Values estimated by a neural network for possibly hypothetical materials (not simulated directly).

We ran ML-r²SCAN with HSE06's shift on a-Y22Sn15Se34S29 (at.%) (remark: a learned potential made the glass; this method failed a lab check) and found that its predicted Tauc gap is 1.78 eV.
When a-TiO2–La2O3–Al2O3 (62.1 mol% TiO2, 21.4 mol% La2O3, 16.6 mol% Al2O3) is calculated with ML-r²SCAN with HSE06's shift (remark: a learned potential made the glass; this method failed a lab check), the predicted Tauc gap is 4.47 eV.
We ran ML-r²SCAN with HSE06's shift on amorphous Ag26Si30Te22Se22 (remark: a learned potential made the glass; this method failed a lab check) and found that its predicted Tauc gap is 0.95 eV.
We ran ML-r²SCAN with HSE06's shift on a-SnO2–ZnO–Ga2O3 (82.1 mol% SnO2, 12.6 mol% ZnO, 5.3 mol% Ga2O3) (remark: a learned potential made the glass; this method failed a lab check) and found that its predicted Tauc gap is 2.22 eV.
We ran ML-r²SCAN with HSE06's shift on amorphous Al75Ti16Si9 oxide (remark: a learned potential made the glass; this method failed a lab check) and found that its predicted Tauc gap is 4.37 eV.
We ran ML-r²SCAN with HSE06's shift on a-Al2O3–GeO2–ZrO2 (34.2 mol% Al2O3, 34.9 mol% GeO2, 30.9 mol% ZrO2) (remark: a learned potential made the glass; this method failed a lab check) and found that its predicted Tauc gap is 5.29 eV.
When amorphous Si82Ca9Pb9 oxide is calculated with ML-r²SCAN with HSE06's shift (remark: a learned potential made the glass; this method failed a lab check), the predicted Tauc gap is 5.50 eV.
We ran ML-r²SCAN with HSE06's shift on a-Si0.74B0.26O1.01N0.57 (remark: a learned potential made the glass; this method failed a lab check) and found that its predicted Tauc gap is 5.36 eV.
We ran ML-r²SCAN with HSE06's shift on amorphous Si69Ge18Pb13 oxide (remark: a learned potential made the glass; this method failed a lab check) and found that its predicted Tauc gap is 5.32 eV.
When a-SiO2-HfO2 (molar ratio 80:20) is calculated with ML-r²SCAN with HSE06's shift (remark: a learned potential made the glass; this method failed a lab check), the predicted Tauc gap is 6.43 eV.
When a-SiO2–B2O3–GeO2 (62.5 mol% SiO2, 25 mol% B2O3, 12.5 mol% GeO2) is calculated with ML-r²SCAN with HSE06's shift (remark: a learned potential made the glass; this method failed a lab check), the predicted Tauc gap is 6.78 eV.
When amorphous Ti33Sb16Te51 is calculated with ML-r²SCAN with HSE06's shift (remark: a learned potential made the glass; this method failed a lab check), the predicted Tauc gap is 1.26 eV.